- crystalline Mo3WC4 electrode on a-HfO2: ML-r2SCAN (remark: a learned potential made the glass; this method failed a lab check) EWF 4.32 eV
- amorphous Si0.52B0.25Ga0.14Al0.09Ox: ML-r2SCAN (remark: a learned potential made the glass) εs 4.53
- Hg2TeO4 in P21/c, no. 14: ML-HSE06 predicted bandgap 2.69 eV
- RbI(100)/Bi12GeO20(100) interface: ML-r²SCAN+rVV10 (remark: this method failed a lab check) ideal work of separation 0.39 J/m^2
- ordered Cd0.75Zn0.25S in P-43m, no. 215, (110) surface: ML-r2SCAN specific surface energy 0.49 J/m^2
- Ca2(O2)Br3 in C2/m: ML-r2SCAN (remark: without LO-TO splitting) ω_max(Γ) 1242 1/cm
- triclinic HfZrO4(001) [baddeleyite (001)]/CaO2(001) junction: ML-r²SCAN+rVV10 with HSE06 band edges valence-band offset (film minus the substrate) -0.62 eV
- film of Rh(111) on ScN(001): ML-r²SCAN+rVV10 with HSE06 band edges Ec − EF at the interface 0.10 eV
- GdNi2Al3 intermetallic in P6/mmm, no. 191, (10-11) surface: ML-r2SCAN specific surface energy 1.79 J/m^2
- Sr3TlAs3 (strontium thallium arsenide) in Pnma, no. 62, (100) surface: ML-r²SCAN+rVV10 valence band maximum below the vacuum level 3.16 eV
- amorphous Si0.74Y0.11La0.08Ti0.07Ox: ML-r2SCAN (remark: a learned potential made the glass) ΔE_form -3.09 eV/atom
- amorphous HfZrNbOx (Hf:Zr:Nb = 76:13:11): ML-r²SCAN+rVV10 (remark: a learned potential made the glass) per-atom formation energy -3.62 eV/atom
- Si8BC6N in P-42m, no. 111, interstitial copper: an ML model of the study of a defect (r²SCAN, against HSE06's band edges) (remark: further charges may be stable) ΔEf of the defect at midgap under optimal growth conditions for its formation 3.97 eV
- C22H28Cl6Ru2Sn2 in P-1, no. 2: ML-r²SCAN+rVV10 hole mass 18.9 mₑ
- Co2NiGe6 (cobalt nickel germanide) in P-3m1, no. 164: ML-r2SCAN electrical resistivity at 300 K 14.8 μΩ·cm
- Lu3ScO6 (lutetium scandium oxide) in Cmc21, no. 36: ML-r2SCAN formation enthalpy -3.82 eV/atom
- β-Al0.75Ga1.25O3–β-Al1.25Ga0.75O3 heterointerface on a (010) β-Al0.25Ga1.75O3 substrate: an ML model of a dielectric-dependent hybrid + spin-orbit coupling (remark: this method failed a lab check) valence-band offset (first layer minus the second layer) 0.09 eV
- YPt2(110)/trigonal SiO2(01-11) interface: ML-r²SCAN+rVV10 (remark: this method failed a lab check) ideal work of separation 2.32 J/m^2
- CuZn/diamond(001): ML-r²SCAN with HSE06 band edges (remark: this method failed a lab check) Ec − EF at the interface 4.69 eV
- film of Fe(110) on LiGaO2(010): ML-r²SCAN+rVV10 with HSE06 band edges Ec − EF at the interface 1.29 eV
- MnAuHg intermetallic in P4/nmm, no. 129, (001) surface: ML-r2SCAN specific surface energy 0.59 J/m^2
- ordered Cd0.5Zn0.5Te in I-42d, no. 122, antisite tellurium on the cadmium sublattice: ML-DD-RSH-CAM (remark: further charges may be stable) (+/0) level relative to the valence band maximum 0.61 eV
- LaY4Se5 in R-3m: ML-r2SCAN formation enthalpy -2.08 eV/atom
- PdTiO4 (palladium titanium oxide) in Pmn21, no. 31, (010) surface: ML-r2SCAN valence band maximum below the vacuum level 7.53 eV